* hexagonal C (space group P6$_3$/mmc, #194), isolated Ir solute atom: ML-r²SCAN+rVV10 dissolution energy from the elemental solute 5.61 eV
* amorphous Cu58La38Si4 oxide: ML-r²SCAN+rVV10 (remark: a learned potential made the glass) dens. 5.92 g/cm³
* β-In$_{0.25}$Ga$_{1.75}$O$_3$/β-Al$_{1.25}$In$_{0.5}$Ga$_{0.25}$O$_3$ heterostructure (substrate: β-Al$_{0.25}$Ga$_{1.75}$O$_3$(−201)): an ML model of a dielectric-dependent hybrid+SOC (remark: this method failed a lab check) barrier height for electrons going from the first layer to the second layer 0.65 eV
* trigonal MgSb$_4$Se$_4$ (space group P-3m1, #164): ML-vdW-DF-cx ΔE$_f$ -0.40 eV/atom
* PbZrO$_3$/SrHfO$_3$ heterostructure (substrate: SrSnO$_3$(001)): an ML model of a dielectric-dependent hybrid+SOC (remark: this method failed a lab check) barrier height for electrons going from the first layer to the second layer 1.73 eV
* hexagonal YMnCo$_3$B (yttrium manganese cobalt boride) (space group P6/mmm, #191), (11-20) slab: ML-PBEsol vacuum work function 4.08 eV
* orthorhombic Y$_2$W$_2$O$_7$ (yttrium tungsten oxide) (space group Imma, #74), (0 0 1) slab, from the bulk band edges: ML-r2SCAN ionisation energy 3.30 eV
* film of GaAs (111)B on Ti$_5$Te$_4$ (100), lattice match 3: ML-r²SCAN+rVV10 (remark: this method failed a lab check) ideal work of separation (W$_{sep}$) 0.70 J/m²
* I-42d AgAlS2(101) on P31c Si3N4(10-10): ML-r²SCAN+rVV10 with HSE06 band edges barrier height for holes going from the film to the substrate 0.78 eV
* trigonal SnGeF$_6$ (space group P-3, #147): ML-r²SCAN+rVV10 predicted band gap 4.72 eV
* Cs2HgGeSe4 (space group I-42m), (101) surface: ML-r²SCAN+rVV10 ionisation energy 4.36 eV
* SnO (001) (litharge structure) with a Pt (001) overlayer: ML-r²SCAN+rVV10 (remark: this method failed a lab check) separation work 2.57 J/m²
* In$_{0.1875}$Ga$_{0.8125}$As/Hg$_{0.25}$Mg$_{0.75}$S$_{0.3125}$Se$_{0.6875}$ heterostructure (substrate: Al$_{0.6875}$Ga$_{0.3125}$As(001)): ML-HSE06+SOC (remark: this method failed a lab check) barrier height for electrons going from the first layer to the second layer -0.04 eV
* Pb3Os6Si4O26 (space group P-62m): ML-HSE06 electronic part of the relative permittivity (ε$_{el}$) 6.46
* crystalline CoRh on amorphous ZrO2 with 4.5 O/nm² between them: ML-r2SCAN (remark: a learned potential made the glass) work of separation W$_{sep}$ without relaxation 2.09 J/m²
* Fm-3m YSb(100) on R-3 CaSnO3(01-12): ML-r²SCAN+rVV10 with HSE06 band edges (remark: this method failed a lab check) Φ$_{Bn}$ 0.82 eV
* cubic Y$_5$Pu$_2$U$_3$Ag$_5$S$_{20}$ (space group Fm-3m, #225): ML-r²SCAN+rVV10 ΔE$_f$ -1.65 eV/atom
* HgIn2Te4 (space group I-4): ML-HSE06 electronic part of the relative permittivity (ε$_{el}$) 9.1
* amorphous Y58Hf29Ir10Si3 oxide: ML-r2SCAN (remark: a learned potential made the glass) static dielectric constant 18.7
* orthorhombic PbCO$_3$ (space group Pnma, #62), Te$_{O}$: ML-HSE06 (remark: further charges may be stable) (+/0) CTL above the VBM 1.50 eV
* tetragonal Ga$_2$AsP (space group P-4m2, #115), O$_{P}$: ML-DD-RSH-CAM (remark: further charges may be stable) (+/0) CTL above the VBM 1.08 eV
* triclinic La$_3$Au$_4$Ga$_2$ intermetallic (space group P1, #1): ML-r2SCAN B$_0$ 79 GPa
* amorphous Sc$_{0.81}$Sr$_{0.19}$O$_{1.405}$: ML-r²SCAN+rVV10 (remark: a learned potential made the glass) ΔE$_{form}$ -3.66 eV/atom
* TaIr$_3$ (110)/CaF$_2$ (111), lattice match 3: ML-r²SCAN+rVV10 with HSE06 band edges (remark: this method failed a lab check) Φ$_{Bn}$ 3.07 eV